Cs2ScUTe4 in P2/m; ML-r2SCAN+rVV10; volumetric mass density: 5.74 g/cc
Ce5Mg2Te8 in P-3m1; ML-PBEsol; volumetric mass density: 6.15 g/cc
Ba2CCo2P2 in C2/m; ML-r2SCAN; volumetric mass density: 5.56 g/cc
Sr4Al5As in P21/m; ML-r2SCAN; volumetric mass density: 3.25 g/cc